Machine-learning estimates, not calculations

formula; functional; remark; interfacial work of separation [J/m²]
Fd-3m LuIr2(111) on R-3m GaGeTe(0001); ML-r2SCAN+rVV10; this method failed a lab check: work of separation; 1.3
orthorhombic BaPd(010) on hexagonal Be(10-11); ML-r2SCAN+rVV10; -; 1.2